Machine-learning estimates, not calculations

crystal; symmetry; system; functional; remark; result
4H-SiC; -; interstitial Si atom and interstitial F on neighbouring sites; surrogate HSE06; shallow levels aren't counted; (+1/0) level measured from the valence band maximum 2.57 eV
monoclinic HfO2; P21/c; single Sr atom replacing Hf immediately neighbouring the As-on-O substitution; ML-estimated HSE06; shallow levels aren't counted; -2/-3 thermodynamic level (from VBM) 3.18 eV